Machine-learning estimates, not calculations

When the first-neighbour pair formed by substitutional C on the As site and La on the Ga sublattice in zinc-blende GaAs is calculated with ML-predicted HSE06, the pair binding energy for a Fermi level at the conduction band's bottom is 0.39 eV.
When a Zn_Al substitution paired with substitutional Zr on the Al sublattice in w-AlN is calculated with ML-predicted HSE06 (remark: shallow levels aren't counted), the +1/0 level relative to the VBM is 0.4 eV.
We ran ML-HSE06 on an Al_Si substitution next to an O atom occupying a Si site in α-quartz SiO2 (space group P3221) (remark: shallow levels aren't counted) and found that its thermodynamic -1/-2 level above the valence band is 5.77 eV.
When Na at a site normally held by Mo next to the Cl_S substitutional defect in 2H-MoS2 (space group P63/mmc) is calculated with ML-predicted HSE06, the reaction energy gain for Cl_S(+1) + Na_Mo(-2) → Cl_S–Na_Mo(-1) is 1.81 eV.
We ran ML-HSE06 on the Ga_C-F_i pair in 4H-SiC (remark: shallow levels aren't counted) and found that its thermodynamic +1/0 level above the valence band is 1.04 eV.
We ran ML-estimated HSE06 on W on Al's site next to a vacancy of O in rhombohedral LaAlO3 (remark: shallow levels aren't counted) and found that its thermodynamic +2/+1 level above the valence band is 3.64 eV.
We ran ML-predicted HSE06 on Ga on the C site paired with a C atom at an interstitial site in diamond (C) and found that its binding energy (positive if they attract) (between neutral defects) is 3.04 eV.
We ran ML-predicted HSE06 on Sr on the Hf sublattice paired with the Na interstitial at nearest-neighbour distance in monoclinic HfO2 and found that its binding energy associated with Sr_Hf(-2) + Na_i(+1) → Sr_Hf–Na_i(-1) is 0.66 eV.
When Ta migration by the interstitial mechanism in SnO2 (space group P42/mnm) (rutile, charge +2) is calculated with ML-predicted r2SCAN, the long-range migration barrier is 1.73 eV.
We ran ML-estimated r2SCAN on mobile interstitial Hf in charge state +4 in Y2O3 (space group Ia-3) (bixbyite) and found that its migration barrier is 2.15 eV.
We ran estimated HSE06 on P on Si's site next to interstitial C in β-Si3N4 (space group P63/m) (remark: shallow levels aren't counted) and found that its transition level for +2/+1 relative to the VBM is 1.09 eV.
We ran estimated HSE06 on Cl on N's site next to O on N's site in cubic BN (remark: shallow levels aren't counted) and found that its ε(+3/+1) − E_V is 3.51 eV.
We ran ML-predicted HSE06 on a nearest-neighbor pair of phosphorus in place of one silicon atom and bismuth substituting for germanium in zinc-blende SiGe (an ordered alloy) and found that its pair binding energy for a Fermi level at the conduction band's bottom is 0.5 eV.
We ran ML-HSE06 on the Si-on-O substitution immediately neighbouring a single Ge atom replacing Hf in HfZrO4 (space group Pc) (an ordered alloy) (remark: shallow levels aren't counted) and found that its transition level above valence band (+6/+4) is 1.96 eV.
When a tantalum atom occupying a gallium site beside hafnium substituting for gallium in zinc-blende GaP is calculated with ML-HSE06, the binding energy in the neutral charge state is 0.57 eV.
We ran ML-predicted r2SCAN on F migration by the vacancy mechanism in W (space group Im-3m) (bcc, on W's site, paired with a vacancy of W) and found that its activation energy for migration is 1.68 eV.
When a lithium atom occupying a tungsten site next to an oxygen interstitial in 2H-WS2 is calculated with estimated HSE06, the binding energy in the neutral charge state is 1.36 eV.
When the nearest-neighbour pair of one Te atom in place of a host O atom and Nb at a site normally held by Ge in alpha-quartz GeO2 is calculated with ML-estimated HSE06, the binding energy of the complex formed via Nb_Ge(+1) + Te_O(0) → Nb_Ge–Te_O(+1) is 0.44 eV.
When migration of interstitial zirconium in CdTe (space group F-43m) (zinc-blende, charge +4) is calculated with surrogate HSE06, the hopping barrier for long-range diffusion is 1.55 eV.
We ran ML-estimated HSE06 on one W atom in place of a host Ga atom with substitutional Sc on the Ga site as its nearest neighbour in wurtzite GaN (space group P63mc) (remark: shallow levels aren't counted) and found that its transition level above valence band (+1/0) is 2.9 eV.
We ran ML-predicted HSE06 on a complex of a cobalt atom at an interstitial site and a Fe_i interstitial in diamond cubic Si (space group Fd-3m) and found that its energy released by the reaction Co_i(+1) + Fe_i(0) → Co_i–Fe_i(+1) is 0.28 eV.
When a complex of an extra Zn atom between lattice sites and an extra Zn atom between lattice sites at nearest-neighbour separation in wurtzite ZnO is calculated with ML-predicted HSE06 (remark: shallow levels aren't counted), the transition level above valence band (+4/+2) is 1.99 eV.
When P hopping via vacancies in Al2O3 (space group R-3c) (corundum, on O's site, paired with a vacancy of O, charge -1) is calculated with ML-estimated HSE06, the energy barrier for diffusion (excluding formation) is 4.96 eV.
When one Ga atom in place of a host F atom adjacent to the Cl-on-F substitution in CaF2 (space group Fm-3m) is calculated with ML-predicted HSE06, the binding energy (positive if they attract) (Cl_F(0) + Ga_F(+2) → Cl_F–Ga_F(+2)) is 1.33 eV.
When B_Ni–V_Ni pair in fluorite-type NiSi2 is calculated with surrogate r2SCAN, the activation energy for migration is 2.69 eV.
We ran ML-HSE06 on a single Y atom replacing In adjacent to the Co_i defect in bixbyite In2O3 (space group Ia-3) and found that its pair binding energy for a Fermi level at the host's own trapped hole's level is 0.11 eV.
We ran ML-r2SCAN on N_i in the -3 charge state in SrTiO3 (tetragonal) and found that its migration barrier is 1.6 eV.
We ran ML-estimated HSE06 on the first-neighbour pair formed by an extra F atom between lattice sites and Zn substituting for Zr in monoclinic ZrO2 (space group P21/c) and found that its binding energy for all-neutral constituents is 1.35 eV.
When the C_O-P_Ga complex in β-Ga2O3 (space group C2/m) is calculated with ML-estimated HSE06, the binding energy (positive if they attract) (between neutral defects) is 2.62 eV.
When a complex of a B_Mg substitution and S on the O site in rock-salt MgO is calculated with ML-predicted HSE06, the binding energy of the neutral pair is 1.5 eV.
We ran ML-predicted r2SCAN on Ru_int with charge +3 in HfSiO4 (space group I41/amd) (zircon-type) and found that its energy barrier for diffusion (excluding formation) is 1.47 eV.
When a complex of a Sb atom occupying a Zn site and a Ga vacancy in InGaZnO4 (space group P2/m) (an ordered alloy) is calculated with ML-estimated HSE06, the binding energy (attraction positive) for Sb_Zn(+3) + v_Ga(-1) → Sb_Zn–v_Ga(+2) is 1.88 eV.